Estimates, from a fitted model

# ML-estimated elastic constant c11 [gigapascals]; ML-estimated volume per atom [Å^3]; ML-estimated shear modulus μ [gigapascals]; ML-estimated room-temperature thermal conductivity [W/(m K)]
Ba₂Nb₂O₇: 244, 14.53, 54, 1.3
CSi₂: 337, 12.48, 130, 110
GaPb₃: 52, 27.8, 11, 16
titanium orthosilicate: 338, 10.76, 90, 6.1
KCsBr₂: 33.4, 40.1, 7.1, 1.2
ZnCrNi₂: 183, 12.12, 55, 18
Ca0.9Yb0.1: 26.6, 43.5, 8, 46
Cu0.32Bi2Se2.85Te0.15: 69, 28.1, 18, 0.65
LiZnF₃: 136, 10.26, 39, 3.6
Nb₀.₈₇Mg₀.₁₃PbO₃: 157, 13.74, 44, 1.2
Co₄LuGe₁₂: 210, 15.84, 66, 10
K₆Cu₃NiI₂O₆: 63, 22.6, 13, 1.4
KCsCl2: 37.9, 34.9, 9, 1.4
FeCoZn (Fm3̄m): 207, 12.20, 61, 31
Tl₃FeF₆: 53, 18.11, 12, 0.9
Co₃Ni₂: 307, 10.99, 80, 140
YClSe: 75, 28.2, 18, 3.5
TiZn₆SiGe₃: 159, 16.28, 51, 9
LuSi₆: 170, 18.52, 59, 17
W0.97Te0.03O2: 387, 11.22, 100, 13
yttrium(III) selenide: 87, 27.8, 26, 2.6
LuN₂B₂O: 321, 11.03, 76, 9
Rh₀.₀₂Ir₀.₉₈: 577, 14.14, 220, 140
Ta0.08W0.92: 509, 15.97, 160, 110